Estimated by a model fitted to DFT

[ML-HSE06] 4H-SiC (P63mc), single Be atom replacing Si as a nearest neighbour of Ca substituting for C: binding energy (positive if they attract) (Fermi level at the conduction band's bottom) = -0.69 eV
[ML-predicted HSE06] polar orthorhombic HfO2 (Pca21), Nb on Hf's site next to a vacancy of O (remark: shallow levels aren't counted): +3/+2 thermodynamic level (from VBM) = 3.36 eV